ML-r2SCAN predicts that LaAgMo2O8 (I-4m2) has a hole effective mass mh* of 4.7 m0.

ML-r²SCAN+rVV10 gives SnCl2 (R3m) a hole effective mass mh* of 1.40 m0.

ML-r2SCAN gives Sr2PuS4 (Pbam) a hole effective mass mh* of 2.07 m0.

ML-r²SCAN+U predicts that Bi2ZnVO6 (P21/c) has a hole effective mass mh* of 3.8 m0.

ML-r2SCAN gives BaCa(OH)2Cl2 (P3m1) a hole effective mass mh* of 4.3 m0.

ML-r²SCAN+U gives Ti4PO8 (P1) a hole effective mass mh* of 10.1 m0.

ML-r2SCAN gives Ba2CuGaS4 (P21/m) a hole effective mass mh* of 1.20 m0.

ML-r²SCAN+U+rVV10 predicts that Na2LiCoBr6 (P1) has a hole effective mass mh* of 4.5 m0.

ML-r²SCAN+rVV10 gives K2Y2ZrS6 (C2/m) a hole effective mass mh* of 0.87 m0.

ML-r2SCAN gives NaAlPH (P3m1) a hole effective mass mh* of 0.97 m0.

ML-r2SCAN gives BaTeF6 (P212121) a hole effective mass mh* of 6.2 m0.

ML-r2SCAN predicts that CsSb4F13 (I-4) has a hole effective mass mh* of 8.6 m0.

ML-r²SCAN+rVV10 predicts that Cs3ScSb2 (Ibam) has a hole effective mass mh* of 0.69 m0.

ML-r²SCAN+rVV10 gives C12H8Cl5NO (P-1) a hole effective mass mh* of 8.6 m0.

ML-r²SCAN+rVV10 predicts that ZnGa2S4 (R-3m) has a hole effective mass mh* of 1.63 m0.

ML-r²SCAN+rVV10, without spin-orbit coupling, averaged at 300 K, over all directions gives BaLu2O4 (Cmcm) a mean hole effective mass mh* of 2.73 m0.

ML-r²SCAN+U+rVV10 gives ZnPbIn2Cl6 (R-3) a hole effective mass mh* of 1.59 m0.

ML-r²SCAN+rVV10 gives HI (Cmc21) a hole effective mass mh* of 1.12 m0.

ML-r²SCAN+rVV10 gives NdScOF4 (Cm) a hole effective mass mh* of 4.3 m0.

ML-r²SCAN+U predicts that NaMoSi2O6 (C2/c) has a hole effective mass mh* of 9.9 m0.

ML-r2SCAN gives Sr6ScFe(BO3)6 (R-3) a hole effective mass mh* of 14.3 m0.

ML-r²SCAN+rVV10 gives C6H18N2O6P2 (P21/c) a hole effective mass mh* of 12.3 m0.

ML-r2SCAN predicts that LaGdMo3O12 (Pbcn) has a hole effective mass mh* of 13.0 m0.

ML-r²SCAN+U gives Ra3Cr2ZrO9 (C2) a hole effective mass mh* of 5.8 m0.

ML-r2SCAN predicts that Cs3RbMgNiH8 (R-3) has a hole effective mass mh* of 6.8 m0.

ML-r2SCAN gives NbO(PO4) (Cmc21) a hole effective mass mh* of 3.05 m0.

ML-r²SCAN+U predicts that KSr(HCO2)3 (C2/c) has a hole effective mass mh* of 6.0 m0.

ML-r²SCAN+rVV10 predicts that TlMg2AlTe4 (I-42m) has a hole effective mass mh* of 0.71 m0.

ML-r2SCAN gives Mg3Al4Co2O12 (P1) a hole effective mass mh* of 11.6 m0.

ML-r²SCAN+rVV10 predicts that GeSbTe2I (R-3m) has a hole effective mass mh* of 0.301 m0.

ML-r2SCAN predicts that CsAl3(SO3)2I6 (P63mc) has a hole effective mass mh* of 3.9 m0.

ML-r²SCAN+U predicts that Cs4Li2CaCo3F17 (P1) has a hole effective mass mh* of 44 m0.